The numbers that follow are not calculations or measurements: all are machine-learned estimates of what the specified method would give. Some random noise has been added.

The ML-HSE06 prediction for the binding energy (positive if they attract) (between neutral defects) of a vacancy–Y defect pair (Va_O–Y_La) in rhombohedral LaAlO₃ (R3̄c, no. 167) is about 0.63 eV.
What does ML-HSE06 give for the binding energy E<sub>b</sub> for neutral defects (positive means attraction) of a N–Hf defect pair (N<sub>Si</sub>–Hf<sub>i</sub>) in elemental silicon-I? 2.8 eV.
For substitutional Zn sitting between the Ni3Ge (Cu3Au type) film and the SiGe(100) surface (remark: an idealized interface), we find the ML-r2SCAN segregation energy (negative when the best interface site is more stable than a site inside the semiconductor) to be -1.00 eV.
With exchange and correlation described by ML-r2SCAN, the relaxed adhesion energy (work per area to split the interface, minimized over which surface keeps the impurity) for hafnium nitride (110) (rock salt structure) covered first with C at 0.58 monolayer coverage and then with tungsten(110) (remark: not checked against measurements) is 3.59 J m⁻².
For the interface segregation energy of amorphous hafnium titanate on silicon(100) with an interstitial O atom at the interface (remark: an idealized interface; a learned potential made the glass), ML-r2SCAN yields -0.5 eV.
For reference, the ML-HSE06 attachment energy (one extra neutral interstitial joining a neutral cluster, positive if bound) for the Ni interstitial attached to the vacancy-dopant cluster Zn3V in Si (silicon) is about 2.0 eV.
ML-HSE06 | one F atom in an interstitial position attached to the N3V complex in Ge (germanium) | sequential binding energy (energy with which the preformed neutral cluster holds one further neutral interstitial) | 2.69 eV
System: interstitial Fe next to interstitial vanadium in zinc-blende SiGe (F-43m, an ordered alloy); functional: ML-HSE06; pairing energy (neutral defects, positive means attraction): 1.5 eV.
Entry for the amorphous Hf0.6Mg0.4O1.6/silicon(100) heterointerface hosting an interstitial Cr atom (remark: an idealized interface; a learned potential made the glass): ML-r2SCAN dopant segregation energy (positive if the dopant prefers the semiconductor interior to every interface site) = about 0.1 eV.
Method: ML-HSE06; property: complex binding energy (isolated defects minus complex) for neutral defects; structure: the Cl_N-Se_N complex in wurtzite AlN (P6₃mc); value: about -0.1 eV.
If you need the pairing energy for neutral pair from neutral constituents (> 0 is attractive) for a pair made of an interstitial nitrogen atom and nickel on the boron site in cubic boron arsenide (F-43m), ML-HSE06 gives about 1.4 eV.
ML-r2SCAN+rVV10 predicts the work of separation (relaxed separated slabs minus the joined interface, per unit area, with the impurity on its preferred side) for the antimony(0001)/alumina(0001) (corundum structure) stack with B at an areal density of 4.4 nm^-2 between the layers (remark: this method failed a lab check: a work of adhesion's change between two substrates) to be 0.8 J m⁻².
